Estimated by a model fitted to DFT

crystal  functional  work of separation [J/m²]
tetragonal PbTiO3(100)/K2MgH4(001) junction  ML-predicted r²SCAN+rVV10  1.66